Approximate values: calculated results with some random noise added.

The approximate DFT-r2SCAN number for the transition level above valence band (+1/0) of a defect pair of a F-on-S substitution and an O-on-S substitution in 2H-molybdenum disulfide (P6₃/mmc) is -0.07 eV.
Question: For a defect pair of a substitutional P impurity and a substitutional S impurity in cubic diamond (carbon) (remark: P_C–S_C(+3) may not be converged), what is the transition level above valence band (+3/+2) in approximate DFT-HSE06? Answer: 1.1 eV.
Based on approximate PBE0, the transition level above valence band (+1/0) for Hf on Al's site next to Sr on La's site in rhombohedral LaAlO3 (R-3c) is estimated at about 0.8 eV.
For a defect pair of an Al-on-Ga substitution and an As-on-N substitution in GaN (gallium nitride), the transition level above valence band (+2/+1) expected from approximate DFT-r2SCAN is -0.3 eV.
This section concerns a defect pair of a Hf-on-Al substitution and a N-on-O substitution in rhombohedral perovskite lanthanum aluminate (remark: Hf_Al–N_O(+4) has rearranged away from the named sites; Hf_Al–N_O(+4) may not be converged), whose transition level above valence band (+4/+2) in approximate DFT-HSE06 is about 0.26 eV.
The transition level above valence band (-1/-3) obtained with approximate PBE0 for a defect pair of an Al-on-Hf substitution and a Si-on-Hf substitution in orthorhombic HfO₂ (hafnium oxide) (Pca2₁) is about 5.78 eV.
For a defect pair of a Li-on-Ga substitution and a S-on-N substitution in GaN (gallium nitride), approximate DFT-HSE06 gives the transition level above valence band (+1/0) as 0.20 eV.
If approximate PBE0 is used for a defect pair of an Al-on-Si substitution and a F-on-O substitution in zircon (ZrSiO₄), the resulting transition level above valence band (+1/0) is about 0.7 eV.
The predicted transition level above valence band (+2/0) for S on P's site next to Sn on In's site in zinc-blende InP (F-43m), using approximate DFT-r2SCAN, is 0.3 eV.
With approximate DFT-HSE06, the transition level above valence band (+1/0) for a defect pair of a Sn-on-In substitution and a vacant In site in InP (indium phosphide) (remark: Sn_In–v_In(+1) can rearrange into a lower defect; Sn_In–v_In(0) can rearrange into a lower defect; Sn_In–v_In can rearrange into a lower defect) is about 0.28 eV.
Within the approximate DFT-r2SCAN approximation, the transition level above valence band (+1/-1) for a defect pair of a substitutional Sn impurity and the H interstitial in Si (silicon) takes the value about 0.40 eV.
Checked the approximate DFT-HSE06 transition level above valence band (+5/+4) for a defect pair of a C-on-O substitution and a Zr-on-Al substitution in α-alumina (R3̄c) (remark: C_O–Zr_Al(+5) may not be converged; C_O–Zr_Al(+4) may not be converged; the host may rearrange around C_O–Zr_Al(+4); the host may rearrange around C_O–Zr_Al(+5)) and got 0.95 eV.
For a defect pair of a F-on-O substitution and a Sc-on-Hf substitution in polar orthorhombic hafnium oxide (Pca2₁), the approximate DFT-HSE06 transition level above valence band (+1/0) is 0.4 eV.
